Compound & Theory & Remark & Work of separation [J/m²] \\
\hline
Sr (111)/PtSi (011) stack & ML-r2SCAN+rVV10 & this method failed a lab check & 2.4 \\